# Properties predicted by machine learning for materials that may not exist

- Rh (111) contact to 1L GaS: ML-r2SCAN+rVV10 W<sub>ad</sub> (unrelaxed) 1.23 J m⁻²
- AuIn<sub>2</sub> (111) contact to 1L MoS<sub>2</sub>: ML-r2SCAN+rVV10 W<sub>ad</sub> (unrelaxed) 0.47 J m⁻²
- Bi (0001) contact to 1L InSe: ML-r2SCAN+rVV10 W<sub>ad</sub> (unrelaxed) 0.25 J m⁻²
- Re (10-10) contact to 1L PtTe<sub>2</sub>: ML-r2SCAN+rVV10 W<sub>ad</sub> (unrelaxed) 2.49 J m⁻²
- monolayer PdSe2 on Pt(111): ML-r2SCAN+rVV10 W<sub>ad</sub> (unrelaxed) 1.78 J m⁻²
- monolayer phosphorene on Sn(100): ML-r2SCAN+rVV10 W<sub>ad</sub> (unrelaxed) 0.46 J m⁻²
- Ti<sub>3</sub>C<sub>2</sub>Cl<sub>2</sub> contact to 1L MoTe<sub>2</sub>: ML-r2SCAN+rVV10 W<sub>ad</sub> (unrelaxed) 0.26 J m⁻²
- Ir (100) contact to 1L MoSSe (S side down): ML-r2SCAN+rVV10 W<sub>ad</sub> (unrelaxed) 1.89 J m⁻²
- CuZn (110) contact to 1L MoSi<sub>2</sub>N<sub>4</sub>: ML-r2SCAN+rVV10 W<sub>ad</sub> (unrelaxed) 0.36 J m⁻²
- MoSi<sub>2</sub> (110) contact to 1L InSe: ML-r2SCAN+rVV10 W<sub>ad</sub> (unrelaxed) 0.79 J m⁻²
- Mg (10-10) contact to 1L MoSSe (Se side down): ML-r2SCAN+rVV10 W<sub>ad</sub> (unrelaxed) 0.53 J m⁻²
- Ag (110) contact to 1L Sb<sub>2</sub>Te<sub>3</sub>: ML-r2SCAN+rVV10 W<sub>ad</sub> (unrelaxed) 0.87 J m⁻²